a-SiO2/a-HfO2 (oxide layer: 75% B + 25% Y) by ML-r2SCAN (remark: a learned potential made the glass; this method failed a lab check; the HfO2 is largely crystalline) → threshold shift -0.229 V
In0.125Al0.3125Ga0.5625As/Si0.875Sn0.125 on Ge(110) by ML-HSE06 with spin–orbit coupling (remark: this method failed a lab check) → electron barrier from the first layer into the second -0.46 eV
CaInSn2SbO7 in P-1, #2 by ML-r2SCAN, quasi-harmonic to first order → mean linear thermal expansion at 300 K by r2SCAN 9.4 10⁻⁶/K
amorphous Si18Te82 by ML-r2SCAN+D3 (remark: a learned potential made the glass) → formation energy 0.07 eV/atom
Y5Co2Sn in I4/mcm, #140 by ML-r2SCAN → predicted band gap 0.00 eV
I-42d ZnGeP2(100) on F-43m ZnTe(110) by ML-r2SCAN+rVV10 with HSE06 band edges → valence offset (film less substrate) -0.01 eV
Cu6Al7O16 in I-43d, #220, vacancy-mediated Cu self-diffusion, path: the easiest by ML-r2SCAN on a learned potential's paths → migration barrier 0.98 eV
C30H46 in P-1, #2 by ML-r2SCAN+rVV10 → shear modulus 5.7 GPa
wolfram in Im-3m, #229, dilute Ba impurity by ML-r2SCAN → heat of solution from its element 7.27 eV
NbI2Cl2 in Immm, #71 by ML-r2SCAN → bulk modulus 11.9 GPa
SrAc2H8 in Immm, #71 by ML-r2SCAN → electron effective mass 0.80 electron masses
NbReGe2Pd2S7 in Cm, #8 by ML-r2SCAN → bulk modulus 50.4 GPa
AlSn3Sb3 in Pnma, #62 by ML-r2SCAN+rVV10 → formation energy -0.02 eV per atom
BeO(11-20)/Ba2ZrO4(001) stack, lattice match 2 by ML-r2SCAN+rVV10 (remark: this method failed a lab check) → work of separation 1.04 J/m²
melt-quenched amorphous Ta0.81Sr0.19O2.215 by ML-r2SCAN+rVV10 (remark: a learned potential made the glass) → formation energy -3.12 eV/atom
ScHfNi10 in Cmcm, #63 by ML-r2SCAN → predicted band gap 0.00 eV